## C7H5IO [P1]
ML-r2SCAN results
isotopically pure average lattice thermal conductivity at room temperature (r2SCAN, BTE): 1.51 W/mK

## Zr3C [R-3c]
ML-r2SCAN results
remark: without LO-TO splitting
highest Γ-point phonon frequency: 537 cm-1

## Ca2P2S6 [P21/c]
ML-HSE06 results
electronic contribution to the dielectric constant: 4.70

## NbNiPd2Se2 [P21/m], migration of the Se interstitial, path: the easiest
ML-r2SCAN on a learned potential's paths results
E_mig: 0.70 eV

## Ra2PbTiO6 [Fm-3m]
ML-r2SCAN and HSE06 results
electronic contribution to the dielectric constant: 5.27

## CsPrHgO3 [Cmcm], v(O)^{0} center, O-rich
ML-r2SCAN+rVV10 results
formation energy: 2.58 eV

## LaGaSb2 [C2221]
ML-r2SCAN results
resistivity ρ at 300 K: 46.0 micro-ohm cm

## a-Al0.6B0.2Si0.11Mg0.09O1.51
ML-r2SCAN+rVV10 results
remark: a learned potential made the glass
Young's modulus (Y): 115 GPa

## Sb2TeSe2 [Pnma]
ML-r2SCAN results
remark: without LO-TO splitting
highest Γ-point phonon frequency: 213 cm-1

## RbZn4As3 [P4/mmm]
ML-r2SCAN+rVV10 results
ΔHf: -0.39 eV per atom

## WTe2I [Pmmn]
ML-r2SCAN+rVV10 results
estimated bandgap: 0.00 eV

## Ca2Fe21Ag6Hg7 [R3]
ML-r2SCAN results
plasma energy ħω_p: 3.35 eV

## Ba3Pd4Cu4 [I-43m]
ML-r2SCAN results
estimated bandgap: 0.00 eV

## (H3O)2ZrF6 [C2/c]
ML-r2SCAN+rVV10 results
effective mass of a hole (m*h): 15.1 m0

## FeGa2S4 [I-4]
ML-r2SCAN and PBEsol+U results
static relative permittivity: 9.5

## ZnSiSb2 [P1]
ML-r2SCAN+rVV10 results
ΔHf: 0.01 eV per atom

## NbPdGe(210) [Pnma]
ML-r2SCAN results
surface energy σ: 1.64 J/m²

## cubic NaBr(100)/hexagonal YCuO2(10-10) heterojunction
ML-r2SCAN+rVV10 with HSE06 band edges results
valence band offset Ev(NaBr) − Ev(YCuO2): -1.36 eV

## CoFe5Te3O18 [P321]
ML-r2SCAN results
compression modulus: 169 GPa

## Ag7Mn9Rh7O32 [R3m]
ML-HSE06 results
ΔHf: -1.15 eV per atom

## La2Ti2SiO9 [C2/m], v(La) center, under the most favorable growth conditions for the defect
ML-r2SCAN with HSE06 band edges results
remark: further charges may be stable
defect formation energy at mid-gap: 3.24 eV

## ZrNbN2(10-11) [R-3m]
ML-RPBE results
adsorption energy of atomic chlorine at the GGA-RPBE level: -2.32 eV

## Cs3LiScHg3F16 [R-3]
ML-r2SCAN results
average electron effective mass: 18.7 m0

## junction between InGaAs (In fraction 0.375) and AlAsSb (Sb fraction 0.25), coherently strained to (001)-oriented InP
ML-HSE06 + spin-orbit coupling results
remark: this method failed a lab check
valence band offset Ev(In0.375Ga0.625As) − Ev(AlAs0.75Sb0.25): 0.22 eV